I4/mmm Bi2O2Se(101) on F-43m ErAuSn(100) | ML-r2SCAN+rVV10 with HSE06 band edges (remark: 4f levels left out) | valence offset (film less substrate): -1.86 eV
calcium zirconate (100) (Pnma) on a LiC(101) (Immm) substrate | ML-r2SCAN+rVV10 with HSE06 band edges | valence offset (film less substrate): -0.11 eV
Fm-3m MgO(100) on C2/m Al2O3(100) | ML-r2SCAN+rVV10 with HSE06 band edges | valence offset (film less substrate): 0.32 eV
scandium aluminate (100) (Pnma) on an AlInP<sub>2</sub>(112) (P-4m2) [zincblende (110)] substrate | ML-r2SCAN+rVV10 with HSE06 band edges | valence offset (film less substrate): -3.00 eV
samarium oxysulfide (0001) (P-3m1) on a germanium(110) (Fd-3m) substrate, coincidence cell 4 | ML-r2SCAN+rVV10 with HSE06 band edges (remark: 4f levels left out) | valence offset (film less substrate): -2.50 eV
Sm<sub>2</sub>O<sub>2</sub>Te(101) (I4/mmm) on a zinc germanium arsenide (110) (I-42d) substrate | ML-r2SCAN+rVV10 with HSE06 band edges (remark: 4f levels left out) | valence offset (film less substrate): 0.39 eV
zirconium diselenide (0001) (P-3m1) on a Rb<sub>2</sub>CaH<sub>4</sub>(001) (I4/mmm) substrate | ML-r2SCAN+rVV10 with HSE06 band edges | valence offset (film less substrate): -0.06 eV
CaMg<sub>2</sub>As<sub>2</sub>(10-11) (P-3m1) on a selenium dioxide (100) (P4<sub>2</sub>/mbc) substrate | ML-r2SCAN+rVV10 with HSE06 band edges | valence offset (film less substrate): 3.95 eV